Estimated by a model fitted to DFT

Crystal  Functional  Work of separation per unit area [J/m²]
monoclinic Ta₂O₅(110)/tetragonal SrTiN₂(001) interface  surrogate r²SCAN+rVV10  1.6